{"formula": "amorphous As20Ge14Te38Se28", "xc": "ML-DFT (r2SCAN)", "remark": "a learned potential made the glass", "total dielectric constant (electronic + ionic)": 16.2}
{"formula": "tetragonal Mn4 Ni15 Zn1", "sg": "P4/mmm", "xc": "ML-DFT (r2SCAN)", "predicted energy gap [eV]": 0.00}